CdGa4P4Se [Pmn21], (010) surface by ML-r2SCAN+rVV10 -> ionization energy 5.24 eV
Hf5Ba2Si3O18 [P-6] by ML-r2SCAN -> mean electron mass 2.46 m_e
Ta2Te3RuCl10O [I-42m] by ML-r2SCAN+rVV10 -> hole mass 6.5 m_e
β-In0.25Ga1.75O3/β-Al1.25Ga0.75O3 on β-Ga2O3(001) by an ML model of a dielectric-dependent hybrid + spin-orbit coupling (remark: this method failed a lab check) -> electron barrier from the first layer into the second 1.25 eV
Mo3S4/β-Ga2O3 (100) metal-semiconductor junction by ML-r2SCAN -> interface energy 1.23 J/m²
P63/mmc Sr(0001) on C2/c ZnSiO3(100) by ML-r2SCAN+rVV10 (remark: this method failed a lab check) -> work of separation 2.55 J/m²
liebenbergite (Ni2SiO4), (210)-oriented surface by ML-r2SCAN -> ionization energy 6.10 eV
ordered W0.5Mo0.5O3 [P-1] by ML-r2SCAN+U -> static permittivity 61.0
GaSc2N3 [P312], (11-22)-oriented surface, from the bulk band edges by ML-r2SCAN -> ionization energy 4.16 eV
Hf2SiO6 [P42/mnm] by ML-HSE06 -> electronic permittivity 3.99
Cd2HgSe2S [Cmc21], La-on-Hg substitution (La_{Hg}) by ML-HSE06 (remark: further charges may be stable) -> transition level above valence band (+1/0) 1.20 eV
Ge5P6Se5 [Pm] by ML-r2SCAN+rVV10 -> mean electron mass 0.43 m_e
IrPS [P213], Sb-on-S substitution (Sb_{S}), in the growth that favours it most by ML-r2SCAN with HSE06 band edges (remark: further charges may be stable) -> formation energy with Fermi level in mid gap 1.51 eV
SnO2 [P42/nmc], (001)-oriented surface by an ML model of the study of adsorption in HSE06 (starting from r2SCAN+rVV10's structures) -> adsorption energy of CO by HSE06 -0.38 eV
amorphous Si52La48 oxynitride with 9% N by ML-r2SCAN (remark: a learned potential made the glass) -> predicted gap with tail states 3.88 eV
NbHf2AlO8 [I-42m], (102)-oriented surface by ML-r2SCAN -> surface energy 1.39 J/m2